Mg30Sc3In5Pd2 (space group Cm, no. 8) by ML-r2SCAN meta-GGA => width of the hyperbolic region 0.000 eV
Hf2MgSc2ZnNi4 (space group Immm, no. 71) by ML-r2SCAN meta-GGA => width of the hyperbolic region 0.000 eV
Ti3W2Ni (space group Cmmm, no. 65) by ML-r2SCAN meta-GGA => width of the hyperbolic region 0.000 eV
SiGeRh10 (space group P4mm) by ML-r2SCAN meta-GGA => width of the hyperbolic region 0.000 eV
CsNd12Te14 (space group Pmm2, no. 25) by ML-r²SCAN+rVV10 => width of the hyperbolic region 0.093 eV
LaYPd2Sn2 (space group P-3m1, no. 164) by ML-r2SCAN meta-GGA => width of the hyperbolic region 0.000 eV
PtCr2Te6 (space group P-31m) by ML-r²SCAN+rVV10 => width of the hyperbolic region 0.000 eV
Lu5Co3Ge5 (space group P-6m2, no. 187) by ML-r2SCAN meta-GGA => width of the hyperbolic region 0.000 eV
SrMg2InAl (space group I4mm) by ML-r2SCAN meta-GGA => width of the hyperbolic region 0.000 eV
CaRh6Ge3P (space group P-6m2, no. 187) by ML-r2SCAN meta-GGA => width of the hyperbolic region 0.000 eV
SrCa2SnRu (space group P4/mmm, no. 123) by ML-r2SCAN meta-GGA => width of the hyperbolic region 0.000 eV
Y4RuIn (space group C2/c, no. 15) by ML-r2SCAN meta-GGA => width of the hyperbolic region 0.000 eV
VCr3Sn2C2 (space group P6/mmm, no. 191) by ML-r2SCAN meta-GGA => width of the hyperbolic region 0.000 eV
Sr4Cu3Ni3Ge2 (space group R-3m) by ML-r2SCAN meta-GGA => width of the hyperbolic region 0.000 eV
Au4CaAgIn2 (space group R-3m) by ML-r2SCAN meta-GGA => width of the hyperbolic region 0.000 eV
TiAl4Ge2 (space group P42/mnm, no. 136) by ML-r2SCAN meta-GGA => width of the hyperbolic region 0.000 eV
SrZr2Pd (space group P4mm, no. 99) by ML-r2SCAN meta-GGA => width of the hyperbolic region 0.000 eV
La4Y2Sc3Ga6Ni5Ir20 (space group P-1, no. 2) by ML-r2SCAN meta-GGA => width of the hyperbolic region 0.000 eV
MgFe6Al5 (space group Immm, no. 71) by ML-r2SCAN meta-GGA => width of the hyperbolic region 0.000 eV
Mo14RhPd (space group Cmmm, no. 65) by ML-r2SCAN meta-GGA => width of the hyperbolic region 0.000 eV
YZr2ScPt4 (space group R-3, no. 148) by ML-r2SCAN meta-GGA => width of the hyperbolic region 0.000 eV
SrLaCu3 (space group Cmcm, no. 63) by ML-r2SCAN meta-GGA => width of the hyperbolic region 0.000 eV
Al2Co3Zn (space group R-3m, no. 166) by ML-r2SCAN meta-GGA => width of the hyperbolic region 0.000 eV
NbGaP2 (space group Pnma, no. 62) by ML-r2SCAN meta-GGA => width of the hyperbolic region 0.000 eV
CrMn4Al3 (space group P4/mmm, no. 123) by ML-r2SCAN meta-GGA => width of the hyperbolic region 0.000 eV
AgZn5Al6 (space group Cmmm) by ML-r2SCAN meta-GGA => width of the hyperbolic region 0.000 eV
Ca2CsAg2 (space group R3) by ML-r2SCAN meta-GGA => width of the hyperbolic region 0.000 eV
Sc6HfZr2N6 (space group P-31m) by ML-r²SCAN+rVV10 => width of the hyperbolic region 0.000 eV
Ta3TiCu8W5 (space group Pc, no. 7) by ML-r2SCAN meta-GGA => width of the hyperbolic region 0.000 eV
BaCaAu2 (space group Amm2, no. 38) by ML-r2SCAN meta-GGA => width of the hyperbolic region 0.000 eV
Au2SbTe (space group Cm, no. 8) by ML-r²SCAN+rVV10 => width of the hyperbolic region 0.066 eV
Au2AlTe3 (space group Cc, no. 9) by ML-r2SCAN meta-GGA => width of the hyperbolic region 0.000 eV